Compound & Symmetry & Method & Band gap E$_g$ neglecting spin-orbit coupling (r2SCAN) [eV] \\
\hline
BaMnSc$_2$S$_5$ & Cmcm & ML-r2SCAN meta-GGA & 1.4 \\
C17H18O2 & P21 & ML-r2SCAN meta-GGA & 3.4 \\